Estimates, from a fitted model

For each compound: ML-estimated average atomic volume [Å^3]; ML-estimated energy of formation [eV per atom]
MoO$_{9}$PuSe$_{2}$ (C2/c) 14.21, -1.8
Pt$_{11}$Th$_{3}$ 17.88, -1.0
U$_{3}$K$_{2}$Br$_{4}$O$_{20}$ 16.54, -1.5
PuTi2Ag2 19.63, -0.11
NpV2H8C4O3 10.00, -0.78
Sn$_{2}$ThSi$_{2}$ 23.1, -0.37
AmF3 13.19, -4.1
NpH$_{8}$N$_{4}$Cl$_{2}$O$_{3}$ 11.68, -0.79